Machine-learning estimates, not calculations

rutile SnO2 (P42/mnm), interstitial Mn next to interstitial O
functional: estimated HSE06
remark: shallow levels aren't counted
(+4/+3) defect level above the top of the valence band: 0.1 eV

MgO (Fm-3m), Be on Mg's site next to Y on Mg's site
functional: ML-HSE06
pair binding energy (positive means attraction) for (Be_{Mg}–Y_{Mg})⁺² formed from Be_{Mg}⁺¹ + Y_{Mg}⁺¹: -0.04 eV

monoclinic HfO₂, V_{O}–B_{Hf} complex
functional: estimated HSE06
remark: shallow levels aren't counted
(+1/0) defect level above the top of the valence band: 4.33 eV

Ge, Niᵢ diffusion, +1 charge state
functional: ML-r2SCAN
migration barrier: 0.14 eV